ML estimates for real and hypothetical materials.

an ML model of a dielectric-dependent hybrid + spin-orbit coupling run on Sr0.5Pb0.5Zr0.25Sn0.75O3/Pb0.5Ca0.5ZrO3 heterojunction on a (001) Sr0.5Pb0.5ZrO3 substrate (remark: this method failed a lab check) finished: electron barrier from Sr0.5Pb0.5Zr0.25Sn0.75O3 into Ca0.5Pb0.5ZrO3 = 0.56 eV
an ML model of a dielectric-dependent hybrid + spin-orbit coupling run on strontium stannate/LaLu0.5Al0.5O3 heterojunction on a (001) PbHfO3 substrate (remark: this method failed a lab check) finished: electron barrier from SrSnO3 into LaAl0.5Lu0.5O3 = 3.12 eV
an ML model of a dielectric-dependent hybrid + spin-orbit coupling run on PbHf0.25Ti0.75O3/CaGeO3 on Na0.5Ag0.5Ta0.5Nb0.5O3(001) (remark: this method failed a lab check) finished: electron barrier from PbHf0.25Ti0.75O3 into CaGeO3 = 0.02 eV
an ML model of a dielectric-dependent hybrid + spin-orbit coupling run on Pb0.5Sr0.5HfO3/Pb0.5Ba0.5TiO3 heterojunction on a (001) BaHf0.75Ge0.25O3 substrate (remark: this method failed a lab check) finished: electron barrier from Sr0.5Pb0.5HfO3 into Ba0.5Pb0.5TiO3 = -1.68 eV
an ML model of a dielectric-dependent hybrid + spin-orbit coupling run on NaSb0.75Ta0.25O3/silver tantalate heterojunction on a (001) PbZrO3 substrate (remark: this method failed a lab check) finished: electron barrier from NaTa0.25Sb0.75O3 into AgTaO3 = 0.83 eV
an ML model of a dielectric-dependent hybrid + spin-orbit coupling run on Ag0.5K0.5NbO3/LaSc0.75Ga0.25O3 heterojunction on a (001) LaAlO3 substrate (remark: this method failed a lab check) finished: electron barrier from K0.5Ag0.5NbO3 into LaGa0.25Sc0.75O3 = 3.39 eV
an ML model of a dielectric-dependent hybrid + spin-orbit coupling run on KSb0.5Ta0.5O3/KNb0.5Ta0.5O3 heterojunction on a (001) SrTiO3 substrate (remark: this method failed a lab check) finished: electron barrier from KTa0.5Sb0.5O3 into KTa0.5Nb0.5O3 = -1.65 eV
an ML model of a dielectric-dependent hybrid + spin-orbit coupling run on LaSc0.25Ga0.75O3/La0.5Bi0.5Al0.25Sc0.75O3 heterojunction on a (001) SrZrO3 substrate (remark: this method failed a lab check) finished: electron barrier from LaGa0.75Sc0.25O3 into La0.5Bi0.5Al0.25Sc0.75O3 = -1.60 eV
an ML model of a dielectric-dependent hybrid + spin-orbit coupling run on KNb0.5Ta0.5O3/strontium stannate heterojunction on a (001) SrTiO3 substrate (remark: this method failed a lab check) finished: electron barrier from KTa0.5Nb0.5O3 into SrSnO3 = 0.86 eV
an ML model of a dielectric-dependent hybrid + spin-orbit coupling run on β-Ga1.75Al0.25O3/β-Ga2O3 heterojunction on a (010) β-AlGaO3 substrate (remark: this method failed a lab check) finished: electron barrier from β-Al0.25Ga1.75O3 into β-Ga2O3 = -0.27 eV
an ML model of a dielectric-dependent hybrid + spin-orbit coupling run on Pb0.5Sr0.5HfO3/KNb0.5Ta0.5O3 heterojunction on a (001) BiYO3 substrate (remark: this method failed a lab check) finished: electron barrier from Sr0.5Pb0.5HfO3 into KTa0.5Nb0.5O3 = -1.85 eV
an ML model of a dielectric-dependent hybrid + spin-orbit coupling run on barium stannate/Pb0.5Sr0.5HfO3 heterojunction on a (001) Sr0.5Pb0.5HfO3 substrate (remark: this method failed a lab check) finished: electron barrier from BaSnO3 into Sr0.5Pb0.5HfO3 = 2.43 eV